Neural-network predictions for possibly hypothetical materials (not calculations)

When the (1 1 0) surface of YRh2 [Fd-3m, No. 227] is calculated with ML-RPBE, the energy of hydrogen adsorption with the revised Perdew–Burke–Ernzerhof (RPBE) functional is -0.69 eV.
We ran ML-r2SCAN+rVV10 on the Zn(0001)/single-layer SnO junction and found that its work of adhesion W_adh for rigid separation is 0.40 J/m².
When Rb6Te2S [P-62m, No. 189] is calculated with ML-r2SCAN+rVV10, the K0 is 15.3 GPa.
When amorphous Te76Ge11Si10Ga3 is calculated with ML-r2SCAN+D3 (remark: a learned potential made the glass), the energy of formation (E_form) is 0.04 eV per atom.
We ran ML-r2SCAN+U and HSE06 on Li2AuF5 [Pnma] and found that its static k value is 6.53.
We ran ML-r²SCAN on Ni6Zn5Si [Immm] and found that its K0 is 179 GPa.
We ran ML-r2SCAN+rVV10 on the (11-20) surface of LaAlH6 [R-3m, No. 166] and found that its VBM depth below vacuum is 5.85 eV.
When I4/mcm Mo2B(101) on F-43m ZnSe(110) is calculated with ML-r2SCAN+rVV10 with HSE06 band edges (remark: this method failed a lab check), the n-type Schottky barrier is 0.68 eV.